# Machine-learning estimates (not simulated directly)

ML-r2SCAN+U run on CrGeIrS6 (P42nm, no. 102) finished: saturation magnetic polarisation Js = 0.104 T